Estimates for ideal, clean interfaces

Q: What does estimated r2SCAN+rVV10 give for the Zr-terminated Zr2SnC (0001) (211 MAX structure)–Al (111) interface (remark: this method has passed no lab check, and failed one on pairs that react)?
A: The reversible work per unit area to separate the interface into two free surfaces is 3.58 J/m2.

Task: estimate the estimated r2SCAN+rVV10 result for BaSnO3 (110) with an AgLaOS (102) overlayer.
Answer: work per unit area to separate the interface into two free surfaces 1.25 J/m2

Q: What does estimated r2SCAN+rVV10 give for Pm-3m PaIr3(100) on Pm-3m TmTl(100)?
A: The work per unit area to separate the interface into two free surfaces is 4.5 J/m2.

Q: What does estimated r2SCAN+rVV10 give for Mo2C (101) with a MgB2 (10-10) overlayer?
A: The work per unit area to separate the interface into two free surfaces is 5.7 J/m2.

Task: estimate the estimated r2SCAN+rVV10 result for Tl (0001) with a NdB6 (111) overlayer.
Answer: work per unit area to separate the interface into two free surfaces 0.85 J/m2

Task: estimate the estimated r2SCAN+rVV10 result for PtCoO2 (0001) with a PtGe (001) overlayer.
Answer: work per unit area to separate the interface into two free surfaces 4.18 J/m2

Q: What does estimated r2SCAN+rVV10 give for Rh(001) on WSi2(110) (molybdenum disilicide structure) (remark: this method has passed no lab check, and failed one on pairs that react)?
A: The reversible work per unit area to separate the interface into two free surfaces is 5.27 J/m2.

Q: What does estimated r2SCAN+rVV10 give for BeO (11-20) with a hexagonal CdSe (10-10) overlayer?
A: The work per unit area to separate the interface into two free surfaces is 0.29 J/m2.

Task: estimate the estimated r2SCAN+rVV10 result for TiAl (101) with a CuAu3 (100) overlayer.
Answer: work per unit area to separate the interface into two free surfaces 3.62 J/m2

Task: estimate the estimated r2SCAN+rVV10 result for Cu2ZnSiTe4 (110) with a TmAu (110) overlayer (remark: this method failed a lab check: work of separation).
Answer: work per unit area to separate the interface into two free surfaces 1.58 J/m2

Q: What does estimated r2SCAN+rVV10 give for Hf5Te4 (100) with a Pt2B (0001) overlayer?
A: The work per unit area to separate the interface into two free surfaces is 1.93 J/m2.

Q: What does estimated r2SCAN+rVV10 give for Pm-3m ScF3(100) on Cmc21 SrBi2Ta2O9(100)?
A: The work per unit area to separate the interface into two free surfaces is 1.46 J/m2.

Q: What does estimated r2SCAN+rVV10 give for ZrC (100) with a TiAlN2 (001) [rock salt (100)] overlayer?
A: The work per unit area to separate the interface into two free surfaces is 2.06 J/m2.

Q: What does estimated r2SCAN+rVV10 give for Sb2S3 (101) with an Y2BiO2 (001) overlayer (remark: this method failed a lab check: work of separation)?
A: The work per unit area to separate the interface into two free surfaces is 1.98 J/m2.

Task: estimate the estimated r2SCAN+rVV10 result for Ag3Sn (021) with an Ag (111) overlayer.
Answer: work per unit area to separate the interface into two free surfaces 1.99 J/m2

Task: estimate the estimated r2SCAN+rVV10 result for Pm-3m LaSn3(100) on P63/mmc Ti3Al(10-10).
Answer: work per unit area to separate the interface into two free surfaces 2.7 J/m2